The numbers that follow are not calculations or measurements: all are machine-learned estimates of what the specified method would give. Some random noise has been added.

In this work, the segregation energy (best interface site versus semiconductor bulk, negative values favour pile-up) for the Zr_i defect located at the Si(100)/CuAl₂ (relaxed from COD 9012196) boundary (remark: an idealized interface) at the ML-r²SCAN level is about -2.8 eV.
Based on ML-r²SCAN, the segregation energy per dopant atom for an interstitial Mn atom located at the SiGe(100)/amorphous Ti₀.₆Zn₀.₄O₁.₆ boundary (remark: an idealized interface; a learned potential made the glass) is estimated at -0.8 eV.
For reference, the ML-r²SCAN best-site segregation energy (interface minus semiconductor interior) for one Fe atom in an interstitial position at the boundary between Si(100) and a film of amorphous Ta₀.₇Ga₀.₃O₂.₂ (remark: an idealized interface; a learned potential made the glass) is -0.1 eV.
ML-r²SCAN | one C atom in an interstitial position at the boundary between Ge(100) and a film of Nb₅Si₃ (remark: an idealized interface) | segregation energy (best interface site versus semiconductor bulk, negative values favour pile-up) | about -3.64 eV
If ML-r²SCAN is used for substitutional Sb on the Si site at the interface between Ni and SiGe(110) (remark: an idealized interface), the resulting segregation energy per dopant atom is -1.2 eV.
The value we adopt for the ML-r²SCAN segregation energy (energy change on moving the dopant from inside the semiconductor to its most stable interface site) of the Zn_i defect at the interface of Hf₅Ge₃ (Mn5Si3 type) on Si(111) (remark: an idealized interface) is -2.0 eV.
Going by ML-r²SCAN, the interfacial segregation energy (energy at the preferred interface site, taking the semiconductor interior as zero) for Sb substituting for Si at the interface that Si(100) forms with Rh₂Ge (remark: an idealized interface) should be about -1.14 eV.
The short answer is that the ML-r²SCAN interfacial segregation energy (energy at the preferred interface site, taking the semiconductor interior as zero) for an interstitial Cl atom at the W (bcc)/SiGe(110) interface (remark: an idealized interface) is about -2.5 eV.
